Surrogate-model predictions

| Compound | Functional | Remark | Work of separation W_sep [J/m2] |
|---|---|---|---|
| Rh(001)/TiB(210) (FeB type) stack | surrogate r2SCAN+rVV10 | this method has passed no lab check, and failed one on pairs that react | 5.43 |
| Fm-3m TbAs(100) on P4/nmm SrTiN2(001) | surrogate r2SCAN+rVV10 | this method failed a lab check: work of separation | 0.66 |
| 3C-Ag(110) on top of cubic GaSb(110) | surrogate r2SCAN+rVV10 | this method failed a lab check: work of separation | 1.11 |
| monoclinic Cu6Sn5(100) on top of body-centered cubic Li(110) | surrogate r2SCAN+rVV10 | - | 1.76 |
| Pm-3m RbCaF3(110) on F-43m AlSb(100) | surrogate r2SCAN+rVV10 | - | 0.72 |
| Pm-3m ZrIr3(111) on P4/mmm FePt(001) | surrogate r2SCAN+rVV10 | - | 4.85 |
| tetragonal TaRu(110) on top of tetragonal Ni3P(100) | surrogate r2SCAN+rVV10 | - | 4.6 |
| R-3 Y6WO12(01-12) on F-43m ZnS(110) | surrogate r2SCAN+rVV10 | - | 1.06 |
| cubic Rb2TeCl6(110) on top of zinc-blende BN(110) | surrogate r2SCAN+rVV10 | - | 0.29 |
| P41212 TeO2(101) on I41/amd TbPO4(110) | surrogate r2SCAN+rVV10 | - | 0.63 |
| Fm-3m Pd(111) on P6222 TaGe2(10-11) | surrogate r2SCAN+rVV10 | - | 3.81 |
| tetragonal CuInSe2(110) on top of yellow TlI(111) | surrogate r2SCAN+rVV10 | - | 0.35 |